Rough figures, taken from calculations and perturbed at random.

For Th (111) [Fm$\bar{3}$m]/Gd$_{2}$O$_{3}$ (110) [Ia$\bar{3}$] (remark: this method failed a lab check: work of separation), the work of separation at the approximate r²SCAN+rVV10 level of theory is 1.13 J/m².
The approximate r²SCAN+rVV10 value of the work of separation for NiAl (110) [Pm$\bar{3}$m]/La (0001) [P6$_{3}$/mmc] is 2.66 J/m².
For the work of separation of ScSi (001) [Cmcm]/YAlO$_{3}$ (001) [Pnma] (remark: this method failed a lab check: work of separation), approximate r²SCAN+rVV10 yields about 1.77 J/m².
For a system consisting of PtGe (001) [Pnma]/NbN (10$\bar{1}$1) [P$\bar{6}$m2], the approximate r²SCAN+rVV10 work of separation is about 3.4 J/m².
Checked the approximate r²SCAN+rVV10 work of separation for NiSi (001) [Pnma]/ScTaO$_{4}$ (010) [P2/c] (remark: this method failed a lab check: work of separation) and got about 0.81 J/m².
Modelling Cmm2 V2MoO8(010) on F-43m GaAs(110) with approximate r²SCAN+rVV10, one finds that the work of separation is 0.8 J/m².
The approximate r²SCAN+rVV10 work of separation for Co (0001) [P6$_{3}$/mmc]/RuO$_{2}$ (100) [P4$_{2}$/mnm] is 2.92 J/m².
For Ag$_{2}$BaGeS$_{4}$ (001) [I$\bar{4}$2m]/HfO$_{2}$ (11$\bar{1}$) [P2$_{1}$/c], the work of separation at the approximate r²SCAN+rVV10 level of theory is 0.4 J/m².
Next is Co$_{2}$B (110) [I4/mcm]/MnPd (110) [P4/mmm], where approximate r²SCAN+rVV10 puts the work of separation at 3.38 J/m².
At the approximate r²SCAN+rVV10 level, the work of separation for Pm-3m AuZn(110) on I-42m Ag2ZnSnS4(103) (remark: this method failed a lab check: work of separation) is 1.14 J/m².
Note that the approximate r²SCAN+rVV10 work of separation for R-3 Pd20Te7(11-20) on Im-3m Ta(110) is 4.17 J/m².
Q: What is the approximate r²SCAN+rVV10 work of separation for CuAu (101) on ZnO (10$\bar{1}$0) (wurtzite type) (remark: this method failed a lab check: a work of adhesion's change between two substrates)? A: about 1.49 J/m².
Approximate r²SCAN+rVV10 predicts the work of separation for GeSb$_{2}$Te$_{4}$ (0001) [R$\bar{3}$m]/CaAgAs (10$\bar{1}$0) [P$\bar{6}$2m] to be 0.85 J/m².
System: TaNi$_{3}$ (010) [Pmmn]/LaOF (100) [P4/nmm] (remark: this method failed a lab check: work of separation); functional: approximate r²SCAN+rVV10; work of separation: 2.02 J/m².
